Crystal & Space group & Method & Result \\
\hline
Li3MoO4 & Fmmm & ML-HSE06, on the structure from r2SCAN+U & electronic contribution to the relative permittivity at the HSE06 level 4.31 \\
GdYZrSnO7 & R3m & ML-r2SCAN & electronic contribution to the dielectric constant 4.29 \\
BiGa2PaO8 & Cmmm & ML-HSE06 & electronic contribution to the dielectric constant 4.68 \\
Ba3ScRhO6 & R-3c & ML-r2SCAN & electronic contribution to the dielectric constant 4.79 \\
Li2BaSe2 & P2_1 & ML-r2SCAN & electronic part of the relative permittivity at the r²SCAN level 4.65 \\
InCrGaO6 & P42nm & ML-r2SCAN+U and HSE06 & electronic contribution to the dielectric constant 6.92 \\
YAl7N8 & P3m1 & ML-r2SCAN & electronic part of the relative permittivity at the r²SCAN level 4.63 \\
Ca3Al3TaSi2O14 & P321 & ML-HSE06 & electronic contribution to the dielectric constant 2.96 \\
Sr3Co(SO3)4 & P-1 & ML-r2SCAN+U and HSE06 & electronic contribution to the dielectric constant 2.78 \\
ScSnF5 & P-6m2 & ML-r2SCAN & electronic contribution to the dielectric constant 2.84 \\
BaAu2GeSe3Te & P1 & ML-r2SCAN and r2SCAN+rVV10 & electronic contribution to the dielectric constant 7.88 \\
MoOF3 & P212121 & ML-r2SCAN+U and HSE06 & electronic contribution to the dielectric constant 3.49 \\
BaMnAsF & Cm & ML-r2SCAN and HSE06 & electronic contribution to the dielectric constant 6.02 \\
Pb2Si2O7 & C2 & ML-HSE06 & electronic contribution to the dielectric constant 3.89 \\
C13H14O2S2 & P-1 & ML-r2SCANh & electronic contribution to the dielectric constant 2.99 \\
Cs2KVF6 & R-3m & ML-r2SCAN+U and HSE06 & electronic contribution to the dielectric constant 2.20 \\